We take the ML-estimated lattice constant a of Sc2H2C (P-3m1) to be 3.943 ångströms.

We take the ML-estimated lattice constant a of KTe3 (P-3c1) to be 16.77 ångströms.